{"formula": "MgTaO₄·H₂O", "sg": "P1̄", "case": "La_{Mg} center", "xc": "ML-r²SCAN with HSE06 band edges", "remark": "further charges may be stable", "(+1/0) CTL above the VBM [eV]": 4.78}
{"formula": "Ta(110) on Ta2O5(110) (B-type pentoxide structure)", "xc": "ML-r²SCAN+rVV10 with HSE06 band edges", "E_c − E_F at the interface [eV]": 0.69}